Machine-learning estimates, not calculations

crystal	symmetry	system	method	result
polar orthorhombic hafnium oxide	Pca2_1	substitutional W impurity at the Hf site paired with a substitutional Y impurity at the Hf site	ML-hybrid DFT (HSE06)	E_bind (W_Hf^3- + Y_Hf^- -> (W_Hf–Y_Hf)^4-, positive means attraction) -0.26 eV
β-Ga2O3	C2/m	Li on Ga's site next to interstitial Cu	ML-estimated hybrid DFT (HSE06)	E_bind (Li_Ga^2- + Cu_i^+ -> (Li_Ga–Cu_i)^-, positive means attraction) 1.75 eV
HfZrO4 (HZO)	Pc	substitutional Ga impurity at the Hf site paired with a substitutional La impurity at the Zr site, an ordered alloy	ML-estimated hybrid DFT (HSE06)	E_bind (Ga_Hf^+ + La_Zr^0 -> (Ga_Hf–La_Zr)^+, positive means attraction) 1.31 eV
3C-silicon carbide	-	substitutional Pd impurity at the C site paired with a substitutional S impurity at the C site	ML-predicted hybrid DFT (HSE06)	E_bind (Pd_C^- + S_C^2+ -> (Pd_C–S_C)^+, positive means attraction) 0.81 eV